# Predictions of a model fitted to DFT for real and hypothetical materials

ML-DFT (r2SCAN) predicts that La3Mg2Zn3Cu11Pb [P4/mmm, no. 123] has a bulk modulus of 83 GPa.

ML-r2SCAN+rVV10 with HSE06 band edges gives the point defect Pt_{In} in CdIn4As4Te [R3m, no. 160] (under the most favorable growth conditions for the defect) (remark: further charges may be stable) a formation energy with Fermi level in mid gap of 2.59 eV.

ML-DFT (r2SCAN) predicts that scandium in nickel at 800 K has a free energy of segregation to grain boundaries of -0.91 eV.

ML-DFT (r2SCAN) predicts that Cs14Mn7In3W8N33 [P1] has a hole mass of 6.5 m_e.

ML-r2SCAN with HSE06 band edges predicts that Ni3Ge on diamond(111) (remark: this method failed a lab check) has an electron barrier of 4.32 eV.

ML-DFT (r2SCAN) gives As2RuSe4 [P-1, no. 2] a hole mass of 1.14 m_e.

ML-DFT (r2SCAN) gives RbCdScTe3 [Cmcm, no. 63] a mean electron effective mass of 0.97 electron masses.

ML-r2SCAN+rVV10 gives the NbFeTe2 bilayer (remark: this method failed a lab check) a work of separation of 0.356 J/m².